Estimates from a network trained on simulations for known or invented materials

Ca vacancy in Sr3Ca2Bi3SbO9 (space group P-1) was studied in ML-r²SCAN with HSE06 band edges (remark: further charges may be stable), where its trap level Et − Ev (0/-1) equals 0.14 eV.

Se60Ge31Te9 glass was studied in ML-r²SCAN+D3 (remark: a learned potential made the glass), where its energy of formation (E_form) equals -0.14 eV per atom.

Within ML-r2SCAN meta-GGA, Tl3Ni on amorphous HfSiO4 (remark: a learned potential made the glass; this method failed a lab check) is found to have an effective gate work function φm,eff of 4.04 eV.

Within an ML model of a dielectric-dependent hybrid+SOC, NaTaO3/KTaO3 on Ca0.5Pb0.5Zr0.5Hf0.5O3(001) (remark: this method failed a lab check) is found to have a barrier height for holes going from NaTaO3 to KTaO3 of 0.00 eV.

Within ML-r2SCAN meta-GGA, Li4Mg2MoAl (space group R3m) is found to have an electron-phonon resistivity at 300 K of 20.7 uOhm cm.

Ba3Sr5Mg8SiGe7 (space group P4/nmm) was studied in ML-r2SCAN meta-GGA, where its shear modulus μ equals 31.6 GPa.

Within ML-r²SCAN+rVV10, YVO4(100) covered by TiSi2(001) (Fddd) (remark: this method failed a lab check) is found to have a work of separation (WoS) of 1.21 J/m².

Within ML-HSE06+SOC, the junction between ZnxMg1−xSe (x = 0.25) and In0.125Al0.3125Ga0.5625Sb, coherently strained to (001)-oriented In0.81Al0.19As (remark: this method failed a lab check) is found to have a barrier height for holes going from Zn0.25Mg0.75Se to In0.125Al0.3125Ga0.5625Sb of -2.14 eV.